Machine-learning estimates, not calculations

compound & method & remark & separation work [J/m²] \\
\hline
YbIn(100) on a ScS(100) substrate & ML-r2SCAN+rVV10 & - & 1.39 \\
InTe(110) on a CdZnTe2(001) [zincblende (100)] substrate & ML-r2SCAN+rVV10 & this method failed a lab check: work of separation & 0.48 \\
TiRu(100) on a PtSn(10-10) substrate & ML-r2SCAN+rVV10 & - & 3.38 \\
Im-3m Ta(110) on Cmcm YGe3(001) & ML-r2SCAN+rVV10 & - & 3.28 \\
VRh3(100) on a BiCuS2(001) substrate & ML-r2SCAN+rVV10 & this method failed a lab check: work of separation & 2.6 \\
Mo(110) on a LaTaO4(100) substrate & ML-r2SCAN+rVV10 & this method failed a lab check: work of separation & 1.28 \\
HoMg(110) on an orthorhombic CaSnO3(100) substrate & ML-r2SCAN+rVV10 & this method failed a lab check: work of separation & 3.25 \\
HfB12(110) on a Ti2AlN(0001) substrate & ML-r2SCAN+rVV10 & - & 5.52 \\